Estimated by a model fitted to DFT

crystal & symmetry & case & functional & energy barrier for diffusion (excluding formation) [eV] \\
\hline
C & Fd-3m & Nb migration by the interstitial mechanism, diamond-cubic, charge -1 & surrogate r2SCAN & 3.98 \\